Predictions of a model fitted to DFT for known or invented materials (not first-principles results):

## Y2C2Te in #15, (22-1) slab
ML-DFT-r2SCAN results
surface energy γ: 0.67 J/m^2

## Rh4Sn3As in Pm, (001) surface
ML-DFT-r2SCAN results
surface energy γ: 1.37 J/m^2

## Ag5AlS4 in #82, (211) slab
ML-r2SCAN+rVV10 results
surface energy γ: 0.57 J/m^2

## AgInO2 (silver indium oxide) in #166, (01-12) slab
ML-DFT-r2SCAN results
surface energy γ: 0.78 J/m^2

## Zr4FePd in P4/nbm, (101) surface
ML-DFT-r2SCAN results
surface energy γ: 1.76 J/m^2

## Ge4SbPS4 in #160, (10-17) slab
ML-DFT-r2SCAN results
surface energy γ: 0.28 J/m^2

## KTbO2 in #141, (001) slab
ML-DFT-r2SCAN results
surface energy γ: 0.59 J/m^2

## CdS (cadmium monosulfide) in #205, (201) slab
ML-DFT-r2SCAN results
surface energy γ: 0.44 J/m^2

## InBi4Cu3W8O32 in #2, (100) slab
ML-DFT-r2SCAN results
surface energy γ: 0.43 J/m^2

## Lu2Au3Os in #194, (10-11) slab
ML-DFT-r2SCAN results
surface energy γ: 1.45 J/m^2

## Ba5ZnI4 in #87, (001) slab
ML-r2SCAN+rVV10 results
surface energy γ: 0.32 J/m^2

## MgVZr4N6 in #166, (10-14) slab
ML-DFT-r2SCAN results
surface energy γ: 1.62 J/m^2

## LaNi7 in Fm-3m, (331) surface
ML-DFT-r2SCAN results
surface energy γ: 1.36 J/m^2

## Ba2SnN2 in Cmce, (111) surface
ML-DFT-r2SCAN results
surface energy γ: 0.47 J/m^2

## Gd4MnV3O12 in #156, (11-20) slab
ML-r2SCAN+rVV10 results
surface energy γ: 1.60 J/m^2

## LaMgAl4Pd4Rh2 in #25, (001) slab
ML-DFT-r2SCAN results
surface energy γ: 1.18 J/m^2

## ZrGe8Si3Se24 in #1, (2-11) slab
ML-r2SCAN+rVV10 results
surface energy γ: 0.54 J/m^2

## InY7V8O32 in #82, (100) slab
ML-DFT-r2SCAN results
surface energy γ: 0.92 J/m^2

## ZrB2 (zirconium boride) in #62, (100) slab
ML-r2SCAN+rVV10 results
surface energy γ: 3.56 J/m^2

## BiClF2 in #11, (100) slab
ML-r2SCAN+rVV10 results
surface energy γ: 0.36 J/m^2

## SrMg8Cd3Zn4O16 in #119, (116) slab
ML-DFT-r2SCAN results
surface energy γ: 1.15 J/m^2

## Ni7Ge4 in #44, (010) slab
ML-DFT-r2SCAN results
surface energy γ: 1.54 J/m^2

## AcPa2Se6 in #164, (0001) slab
ML-r2SCAN+rVV10 results
surface energy γ: 0.38 J/m^2

## FeV6Zr5 in #65, (021) slab
ML-DFT-r2SCAN results
surface energy γ: 1.92 J/m^2

## BiCuTe in #1, (010) slab
ML-DFT-r2SCAN results
surface energy γ: 0.24 J/m^2

## MnCoNiZn in #216, (310) slab
ML-DFT-r2SCAN results
surface energy γ: 2.13 J/m^2

## CaPd2Ga2 in I4/mmm, (114) surface
ML-DFT-r2SCAN results
surface energy γ: 1.07 J/m^2

## Y4Ti2SO13 in P-421c, (201) surface
ML-DFT-r2SCAN results
surface energy γ: 1.02 J/m^2

## PmNiSi2 in #63, (101) slab
ML-DFT-r2SCAN results
surface energy γ: 1.46 J/m^2

## Tl7Sb8Pb15S3O3 in #160, (10-14) slab
ML-r2SCAN+rVV10 results
surface energy γ: 0.44 J/m^2

## SrNb12 in I4/mmm, (110) surface
ML-DFT-r2SCAN results
surface energy γ: 1.73 J/m^2

## CsZn2InS4 in #121, (100) slab
ML-DFT-r2SCAN results
surface energy γ: 0.34 J/m^2